Rough figures, taken from calculations and perturbed at random.

The table lists the approximate r2SCAN dopant segregation energy (interface minus Ge bulk) for the GaAs/Ge(001) heterojunction with In replacing an interfacial Ge atom (0.78×10¹⁴ per cm²) as -0.67 eV.
When Ga substituting for Ge or Si at the Ge/Si(001) heterointerface (1.69×10¹⁴ per cm²) is treated with approximate HSE06, the dopant segregation energy (interface minus Si bulk) is -0.51 eV.
Applied to the GaP/Si(001) heterojunction with Te replacing an interfacial Si atom (0.84×10¹⁴ per cm²), approximate r2SCAN gives the dopant segregation energy (interface minus Si bulk) as about -0.1 eV.
The approximate r2SCAN bulk-to-interface segregation energy ΔE_seg (GaAs bulk reference) for the fluorine interstitial at the interface between AlAs and the GaAs(001) substrate (1.56×10¹⁴ per cm²) is about -0.79 eV.
For the bulk-to-interface segregation energy ΔE_seg (In₀.₅Al₀.₅As bulk reference) for Cd in place of Al, Ga or In at the interface of In0.5Al0.5As on In0.5Ga0.5As(001) (0.72×10¹⁴ per cm²), the approximate r2SCAN value is -0.15 eV.
For a system consisting of the Si₀.₅Ge₀.₅/Si(001) heterojunction with Cu incorporated interstitially at the interface (0.84×10¹⁴ per cm²) (remark: another sort of site lies lower; the alloy is an ordered stand-in), the approximate r2SCAN dopant segregation energy (interface minus Si bulk) is about 0.00 eV.
